Values estimated by a neural network for known or invented materials

ML-r²SCAN+D4 gives the (10-14) surface of PtInTe3Br (P-3m1) a work function of 5.3 eV.
an ML model of a learned potential gives amorphous Si19As7Te74 a density ρ of 4.8 g/cc.
ML-r²SCAN with HSE06's shift predicts that amorphous B₂O₃/P₂O₅-doped SiO₂ (15.7 mol% B₂O₃ and 4.8 mol% P₂O₅) (remark: a learned potential made the glass; this method failed a lab check) has an estimated Tauc gap of 8.1 eV.
ML-r²SCAN predicts that a dilute S solute in Cu (Fm-3m) has a ΔH_sol (elemental solute reference) of 0.7 eV.